Approximate values from a learned model for materials that may not exist:

ML-r²SCAN+rVV10 run on Nb2O5 in bilayer form (remark: this method failed a lab check) finished: energy per unit area required to separate the layers = 0.44 J m-2
ML-r²SCAN+rVV10 run on bilayer Mo6CuTe6 (remark: this method failed a lab check) finished: energy per unit area required to separate the layers = 0.35 J m-2
ML-r²SCAN+rVV10 run on YOCl in bilayer form (remark: this method failed a lab check) finished: energy per unit area required to separate the layers = 0.27 J m-2
ML-r²SCAN+rVV10 run on WLi2Se4 in bilayer form (remark: this method failed a lab check) finished: energy per unit area required to separate the layers = 0.21 J m-2
ML-r²SCAN+rVV10 run on HgPSe3 in bilayer form (remark: this method failed a lab check) finished: energy per unit area required to separate the layers = 0.27 J m-2
ML-r²SCAN+rVV10 run on VNi2Te2 in bilayer form (remark: this method failed a lab check) finished: energy per unit area required to separate the layers = 0.38 J m-2
ML-r²SCAN+rVV10 run on CdSbTe3 in bilayer form (remark: this method failed a lab check) finished: energy per unit area required to separate the layers = 0.35 J m-2
ML-r²SCAN+rVV10 run on bilayer NiTeO3 (remark: this method failed a lab check) finished: energy per unit area required to separate the layers = 0.45 J m-2